Q: What does ML-HSE06 with spin–orbit coupling give for the In0.5625Ga0.4375As0.6875Sb0.3125/Al0.375In0.625P heterojunction (substrate: InP(001))?
A: The predicted bandgap of the second layer is 1.92 eV.

Q: What does ML-r2SCAN shifted to the HSE06 gap give for ordered ZnSn0.5Ge0.5N2 in Pmn2_1?
A: The birefringence at 589 nm is 0.075.

Q: What does ML-HSE06+D3 give for a neutral missing S atom in ordered AgTlTe1.5S0.5 in C2?
A: The net moment change per monovacancy (ΔM_vac) is -0.002 Bohr magnetons.

Task: estimate the ML-DFT-r2SCAN result for LiNi6Ge6 in P6/mmm (remark: probably metallic, and in good metals electrons carry most of the heat).
Answer: minimum lattice thermal conductivity 1.17 W m⁻¹ K⁻¹